Surrogate-model predictions

Task: estimate the ML-estimated r2SCAN+rVV10 result for hexagonal Pt2Si3 (0001)/tetragonal VNi3 (101).
Answer: work of interfacial separation 4.25 J m-2

Task: estimate the ML-estimated r2SCAN+rVV10 result for orthorhombic Nb3B4 (001)/orthorhombic Ca2Si (100) (remark: this method failed a lab check: work of separation).
Answer: work of interfacial separation 2.23 J m-2

Q: What does ML-estimated r2SCAN+rVV10 give for orthorhombic AuSn4 (010)/rock-salt NdTe (100)?
A: The work of interfacial separation is 1.21 J m-2.

Task: estimate the ML-estimated r2SCAN+rVV10 result for a Fe (110)/HfN (001) (rock salt structure) stack (remark: this method has passed no lab check, and failed one on pairs that react).
Answer: work of separation (WoS) 3.14 J m-2